| formula | space group | method | ab-plane hole mass [m₀] |
|---|---|---|---|
| ordered Hg0.5Mg0.5Te | I-42d | ML-r2SCAN+rVV10 | 0.74 |